Machine-learning estimates, not calculations

GaP (space group F-43m), N_P + V_P complex with charge -3, zinc-blende by ML-predicted HSE06 => migration barrier 2.83 eV